# Learned estimates of DFT results for known or invented materials

When Fe69P16Ta15 metallic glass is calculated with ML-r2SCAN (remark: a learned potential made the glass), the density is 9.3 g/cm³.
We ran ML-r2SCAN on the (111) surface of Ca2RhH6 (calcium rhodium hydride) (space group Fm-3m, cubic) and found that its work function is 1.9 eV.
When In2Cr3O12 (indium chromium oxide) (space group Pbcn, orthorhombic) is calculated with ML-r2SCAN, the formation energy is -1.8 eV per atom.
When Al (111) deposited on litharge-type PbO (001) is calculated with ML-r²SCAN+rVV10 with HSE06 band edges, the electron barrier is 0.7 eV.
We ran ML-r²SCAN+rVV10 on Pr2Cd2I (praseodymium cadmium iodide) (space group P6_3/mmc, hexagonal) and found that its plasma frequency is 2.7 eV.
We ran ML-r²SCAN+rVV10 on the CoTlScAsSe5(011) surface (space group P2_1/c, monoclinic) and found that its ionization potential is 4.9 eV.
When Ra2OSe (space group I-42d, tetragonal) (at 300 K) is calculated with ML-r2SCAN, the isotopically pure lattice thermal conductivity is 1.6 W/(m K).
When a-HfO2-Ta2O5-La2O3 (21.3 mol% Ta2O5 and 7.7 mol% La2O3, balance HfO2) is calculated with ML-r²SCAN with HSE06's shift (remark: a learned potential made the glass; this method failed a lab check), the predicted Tauc gap is 5.0 eV.
We ran ML-r²SCAN+rVV10 on BiOBr monolayer in contact with IrTe2 and found that its unrelaxed work of separation is 0.2 J/m².
We ran ML-r²SCAN+rVV10 on GaSe monolayer in contact with ZrSiTe and found that its unrelaxed work of separation is 0.2 J/m².
When HfTi2Ge (hafnium titanium germanide) (space group Cmcm, orthorhombic) is calculated with ML-r2SCAN, the mean linear thermal expansion at 300 K is 8 ppm/K.
When a-SiO2-SrO-Al2O3 (34.6 mol% SrO and 4.7 mol% Al2O3, balance SiO2) is calculated with an ML model of a learned potential, the density is 3.1 g/cm³.
When ScZrNiZn intermetallic (space group F-43m, cubic) is calculated with ML-r2SCAN, the resistivity at 300 K is 37 μΩ cm.
We ran ML-r2SCAN on a single cesium impurity atom in body-centered cubic niobium metal and found that its heat of solution from its element is 4.6 eV.
We ran ML-r2SCAN on Ta4NiPt2 (space group I4/mmm) and found that its formation energy is -0.4 eV per atom.
When Al0.25Ga0.75As/In0.8125Al0.1875P on In0.25Ga0.75As(001) is calculated with ML-HSE06+SOC (remark: this method failed a lab check), the hole barrier from the first layer into the second is 0.5 eV.
We ran ML-HSE06 on amorphous Te40Al32Ta28 oxide (remark: a learned potential made the glass) and found that its predicted gap with tail states is 4.0 eV.
We ran ML-r2SCAN on the point defect V(Ba) (q = 0) in Ba5Ir3O12 (barium iridium oxide) (space group P-62m, hexagonal) (Ba-rich) and found that its formation energy is 6.5 eV.
We ran ML-HSE06+SOC on the interface of In0.375Al0.0625Ga0.5625As0.125Sb0.875 with Al0.4375Ga0.5625As0.4375Sb0.5625 on a (001) GaSb substrate (remark: this method failed a lab check) and found that its electron barrier from the first layer into the second is 0.2 eV.
When Cd0.125Zn0.875O/Mg0.1875Zn0.8125O on Mg0.3125Zn0.6875O(0001) is calculated with ML-HSE06+SOC (remark: this method failed a lab check), the hole barrier from the first layer into the second is 0.2 eV.
When the Ga10O14S(010) surface (space group C2/m, monoclinic) is calculated with ML-r2SCAN, the ionization potential is 6.6 eV.
We ran ML-r2SCAN on SrIn2GeO6 (space group Iba2) (temperature: 300) and found that its mean lattice thermal conductivity with one isotope of each element at 300 K by the Boltzmann equation in r2SCAN is 2.4 W/(m K).
When the point defect Si(Nb) in columbite magnesium niobate (in the growth that favours it most) is calculated with ML-r²SCAN with HSE06 band edges (remark: further charges may be stable), the formation energy with Fermi level in mid gap is 0.9 eV.
When In0.9375Ga0.0625P/In0.5Al0.5As0.625P0.375 on GaAs(110) is calculated with ML-HSE06+SOC (remark: this method failed a lab check), the hole barrier from the first layer into the second is 0.0 eV.